* Be12Al3ZnNi16 (Cmmm): ML-r2SCAN+rVV10 r.m.s. Fermi speed 5.57 ×10⁵ m/s
* AlPd4Sc5 (P4/mmm): ML-DFT (r2SCAN) ρλ 11.3 ×10⁻¹⁶ Ω m²